Formula & Symmetry & Case & Method & Result \\
\hline
Si$_2$CNF & Immm & calculated at 300 K & ML-r²SCAN & isotopically pure lattice thermal conductivity 76 W/m-K \\
Al$_7$C$_3$As$_3$ & P6$_3$mc & calculated at 300 K & ML-r²SCAN & isotopically pure lattice thermal conductivity 16.0 W/m-K \\
YAlP$_2$O$_8$ & I-4m2 & calculated at 300 K & ML-r²SCAN & isotopically pure lattice thermal conductivity 9.1 W/m-K \\
Rb$_2$Se & C2/m & - & ML-r²SCAN & Tr(κ$_L$)/3 of the isotopically pure material at 300 K (BTE, r2SCAN functional) 0.86 W/m-K \\
OsSi$_2$P$_4$ & Cm & temperature: 300 & ML-r²SCAN & Tr(κ$_L$)/3 of the isotopically pure material at 300 K (BTE, r2SCAN functional) 41 W/m-K \\
Ir$_3$CoS$_6$ & P-1 & temperature: 300 & ML-r²SCAN & Tr(κ$_L$)/3 of the isotopically pure material at 300 K (BTE, r2SCAN functional) 15.1 W/m-K \\
Sn$_2$BNO$_2$ & P2$_1$ & temperature: 300 & ML-r2SCAN+rVV10 & Tr(κ$_L$)/3 of the isotopically pure material at 300 K (BTE, r2SCAN functional) 4.5 W/m-K \\
Ti$_3$HfN$_4$F$_4$ & Imma & calculated at 300 K & ML-r²SCAN & isotopically pure lattice thermal conductivity 5.0 W/m-K \\
Zn$_2$GeS$_4$ & I-42m & - & ML-r²SCAN & Tr(κ$_L$)/3 of the isotopically pure material at 300 K (BTE, r2SCAN functional) 12.6 W/m-K \\
RbLa4AgBi2H8 & P-1 & temperature: 300 & ML-r²SCAN & Tr(κ$_L$)/3 of the isotopically pure material at 300 K (BTE, r2SCAN functional) 1.78 W/m-K \\
Ra$_4$BeO$_5$ & R-3m & temperature: 300 & ML-r²SCAN & Tr(κ$_L$)/3 of the isotopically pure material at 300 K (BTE, r2SCAN functional) 1.34 W/m-K \\
Hf$_2$SiTe$_4$S$_2$ & Cmc2$_1$ & calculated at 300 K & ML-r²SCAN & isotopically pure lattice thermal conductivity 5.2 W/m-K \\
Mo$_3$Te$_2$Se$_4$ & C2/c & temperature: 300 & ML-r2SCAN+rVV10 & Tr(κ$_L$)/3 of the isotopically pure material at 300 K (BTE, r2SCAN functional) 22.5 W/m-K \\
MgBa$_2$C$_6$O$_6$N$_6$ & R-3 & calculated at 300 K & ML-r²SCAN & isotopically pure lattice thermal conductivity 3.8 W/m-K \\
SrLiAsO$_4$ & P31c & temperature: 300 & ML-r²SCAN & Tr(κ$_L$)/3 of the isotopically pure material at 300 K (BTE, r2SCAN functional) 2.20 W/m-K \\
LaAlAs4Se3S6 & P21/c & temperature: 300 & ML-r²SCAN & Tr(κ$_L$)/3 of the isotopically pure material at 300 K (BTE, r2SCAN functional) 0.86 W/m-K \\
AlInGeS & I2$_1$2$_1$2$_1$ & temperature: 300 & ML-r2SCAN+rVV10 & Tr(κ$_L$)/3 of the isotopically pure material at 300 K (BTE, r2SCAN functional) 7.4 W/m-K \\
ZrMgBi$_2$O$_6$ & P1 & calculated at 300 K & ML-r2SCAN+U & isotopically pure lattice thermal conductivity 2.11 W/m-K \\
Ga2B2Cr2O9 & Pbam & at 300 K & ML-r²SCAN & isotopically pure lattice thermal conductivity 14.2 W/m-K \\
Nb$_7$ZrYK$_2$O$_{23}$ & Pm & calculated at 300 K & ML-r²SCAN & isotopically pure lattice thermal conductivity 1.97 W/m-K \\
AlSiS3 & P-1 & temperature: 300 & ML-r²SCAN & Tr(κ$_L$)/3 of the isotopically pure material at 300 K (BTE, r2SCAN functional) 7.8 W/m-K \\
Ga$_3$Mg$_2$Y$_4$Se$_{11}$ & P2$_1$/c & temperature: 300 & ML-r2SCAN+rVV10 & Tr(κ$_L$)/3 of the isotopically pure material at 300 K (BTE, r2SCAN functional) 0.99 W/m-K \\
OSbK$_3$ & R-3 & calculated at 300 K & ML-r2SCAN+rVV10 & isotopically pure lattice thermal conductivity 0.96 W/m-K \\
KAsO$_2$NH & R-3 & calculated at 300 K & ML-r²SCAN & isotopically pure lattice thermal conductivity 1.44 W/m-K \\
GePbSeS & P-3m1 & calculated at 300 K & ML-r2SCAN+rVV10 & isotopically pure lattice thermal conductivity 1.90 W/m-K \\
As & Pnnm & - & ML-r²SCAN & Tr(κ$_L$)/3 of the isotopically pure material at 300 K (BTE, r2SCAN functional) 11.6 W/m-K \\
B$_8$O & Cm & - & ML-r²SCAN & Tr(κ$_L$)/3 of the isotopically pure material at 300 K (BTE, r2SCAN functional) 129 W/m-K \\
C$_8$H$_{12}$O$_3$ & P-1 & calculated at 300 K & ML-r²SCAN & isotopically pure lattice thermal conductivity 1.67 W/m-K \\
In$_2$BeCu$_2$S$_5$ & Cm & calculated at 300 K & ML-r²SCAN & isotopically pure lattice thermal conductivity 6.0 W/m-K \\
Ho$_3$K$_2$CsSe$_6$ & P-1 & calculated at 300 K & ML-r2SCAN+rVV10 & isotopically pure lattice thermal conductivity 1.74 W/m-K \\
Bi$_3$YSe$_6$ & P2$_1$/m & temperature: 300 & ML-r2SCAN+rVV10 & Tr(κ$_L$)/3 of the isotopically pure material at 300 K (BTE, r2SCAN functional) 0.91 W/m-K \\
LaMo2O6 & C2/m & at 300 K & ML-r2SCAN+U & isotopically pure lattice thermal conductivity 5.2 W/m-K \\